Predictions of a model fitted to DFT.

When a niobium nitride (100) [Fm-3m] contact to calcium magnesium nitride (10-11) [P-3m1], fit 3 is calculated with ML-r2SCAN+rVV10 with HSE06 band edges (remark: this method failed a lab check), the barrier height Φ_Bn is 1.42 eV. We ran ML-r2SCAN on the (01-18) CaSc₇In₈N₄ surface [R-3m] and found that its surface energy γ is 0.95 J m-2. When amorphous Nb0.9Hf0.1O2.45 on GaAs is calculated with ML-r2SCAN with hybrid band edges (remark: a learned potential made the glass; this method failed a lab check), the ΔE_c (Nb₀.₉Hf₀.₁O₂.₄₅ minus GaAs) is 0.59 eV. We ran ML-r2SCAN+rVV10 with HSE06 band edges on RbHoSe₂ (0001) [R-3m] covered by Hg₂GeSe₄ (001) [I-4] (remark: 4f levels left out) and found that its band offset VBM(Hg₂GeSe₄) − VBM(RbHoSe₂) is -0.88 eV. When the 1L-BiOI/hafnium (0001) interface is calculated with ML-r2SCAN+rVV10, the rigid work of separation is 1.00 J m-2. We ran ML-r2SCAN on the (112) Gd₂AgSi₃ surface [C2/m] and found that its surface energy γ is 1.11 J m-2. We ran ML-r2SCAN on SrMg₂Ni₇As₇ [Immm] and found that its G is 39.8 GPa. When the (101) Sc₆Te₂Rb surface [C2/m] is calculated with ML-r2SCAN, the surface energy γ is 0.70 J m-2.